Surrogate-model predictions

With ML-r2SCAN+rVV10, we obtain for Cr3C2(001) [Pnma]/RbN3(001) [I4/mcm] (remark: this method failed a lab check: work of separation) a work of separation per unit area of 1.96 J/m². With ML-r2SCAN+rVV10, we obtain for Cu3VS4(100) [P-43m]/YN(100) [Fm-3m] a work of separation per unit area of 1.24 J/m². With ML-r2SCAN+rVV10, we obtain for Cmc21 Ag2GeS3(010) on Cccm SrGa2Te4(010) a work of separation per unit area of 0.57 J/m². Calculations on Ir2Si(001) [Pnma]/Sr2NBr(0001) [R-3m] with ML-r2SCAN+rVV10 (remark: this method failed a lab check: work of separation) yield a work of separation per unit area of 0.45 J/m². With ML-r2SCAN+rVV10, we obtain for Cmcm Zr3AlN(001) on Fm-3m Rh(100) a work of separation per unit area of 5.13 J/m². With ML-r2SCAN+rVV10, we obtain for BaMoO3(100) [Pm-3m]/ScAlN2(010) [Pmc21] [wurtzite (10-10)] (remark: this method failed a lab check: work of separation) a work of separation per unit area of 2.41 J/m². Calculations on ZrRh3(100) [Pm-3m]/TaNi3(010) [Pmmn] with ML-r2SCAN+rVV10 yield a work of separation per unit area of 4.88 J/m². Calculations on BaF2(110) [Fm-3m]/BaMg2Bi2(0001) [P-3m1] with ML-r2SCAN+rVV10 yield a work of separation per unit area of 0.79 J/m².